Predictions of a model fitted to DFT for materials that may not exist (not calculations).

ML-r²SCAN run on PdRhF₅ (#2) finished: effective mass of holes = 3.5 m0
ML-r²SCAN run on Ba₃Sr₉ZrSn₈Se₃O₃₆ (#164) finished: effective mass of holes = 2.03 m0
ML-r2SCAN+rVV10 run on Cs2AgInO3 (C2/m) finished: effective mass of holes = 4.2 m0
ML-r2SCAN+rVV10 run on GeAs₂Se₅ (#4) finished: effective mass of holes = 1.31 m0
ML-r2SCAN+rVV10 run on NaOsH2Br8 (C2/m) finished: effective mass of holes = 1.73 m0
ML-r²SCAN run on NaRbSc₂S₄ (#187) finished: effective mass of holes = 0.96 m0
ML-r2SCAN+U+rVV10 run on InGaUCl6 (P-31c) finished: effective mass of holes = 2.15 m0
ML-r2SCAN+rVV10 run on In₁₂Sn₅Te₁₂ (#217) finished: effective mass of holes = 1.14 m0
ML-r2SCAN+rVV10 run on Ba₂AsI (#166) finished: effective mass of holes = 4.0 m0
ML-r2SCAN+U+rVV10 run on LiCd2Cl8 (P-1) finished: effective mass of holes = 5.7 m0
ML-r²SCAN run on Gd11Y5O24 (C2) finished: effective mass of holes = 6.8 m0
ML-r²SCAN run on CsNa₃Sb₄Se₈O₂₈ (#148) finished: effective mass of holes = 14.3 m0
ML-r2SCAN+rVV10 run on KAgZnTe₂ (#67) finished: effective mass of holes = 0.55 m0
ML-r2SCAN+U run on Ag₂VF₆ (#136) finished: effective mass of holes = 9.4 m0
ML-r2SCAN+rVV10 run on C₅H₈AgBrN₂ (#15) finished: effective mass of holes = 3.3 m0
ML-r²SCAN run on Cs₃LaMn₆Fe₃F₂₅ (#4) finished: effective mass of holes = 41 m0
ML-r²SCAN run on YTaRhIrSb₂ (#24) finished: effective mass of holes = 0.76 m0
ML-r2SCAN+U run on CuHg₃O₄ (#10) finished: effective mass of holes = 2.18 m0
ML-r2SCAN+rVV10 run on TlNa₂Pb₂Br₇ (#139) finished: effective mass of holes = 0.43 m0
ML-r2SCAN+rVV10 run on potassium thioarsenate (K₃AsS₄) (#62) finished: effective mass of holes = 2.86 m0
ML-HSE06 with spin–orbit coupling run on YBiTe₃ (#160) finished: effective mass of holes = 0.40 m0
ML-r²SCAN run on Pb3SnTe4 (P4/mmm) finished: effective mass of holes = 0.120 m0
ML-r2SCAN+rVV10 run on Ba4Sb2SiS11 (Cmc21) finished: effective mass of holes = 2.13 m0
ML-r2SCAN+rVV10 run on LaMgGaTe₄ (#82) finished: effective mass of holes = 0.57 m0
ML-r2SCAN+rVV10 run on Fr₂K₅LuP₂₁ICl₆ (#225) finished: effective mass of holes = 1.52 m0
ML-r2SCAN+rVV10 run on CuPdCl₄ (#14) finished: effective mass of holes = 5.2 m0
ML-r2SCAN+rVV10 run on C11H6ClO3P (P-1) finished: effective mass of holes = 8.7 m0
ML-r2SCAN+U run on Sr2CrF6 (Cmce) finished: effective mass of holes = 22.0 m0
ML-r2SCAN+U run on Ni3OF5 (Amm2) finished: effective mass of holes = 4.3 m0
ML-r²SCAN run on Ca5Si2N6 (C2/c) finished: effective mass of holes = 1.61 m0
ML-r2SCAN+rVV10 run on BiSbO₃ (#2) finished: effective mass of holes = 1.44 m0
ML-r2SCAN+rVV10 run on Ca(SH)Br (P63mc) finished: effective mass of holes = 2.02 m0